Calculated results with some random noise added

Formula; Symmetry; Case; Theory; Remark; Hopping barrier for long-range diffusion (within the (0 0 1) plane) [eV]
GaN; P63mc; interstitial In diffusion, wurtzite, charge +1; approximate r2SCAN; In r2SCAN a form with the displaced host atom further from the guest, or the host further rearranged, lies up to 0.2 eV below the lowest compact form; 1.91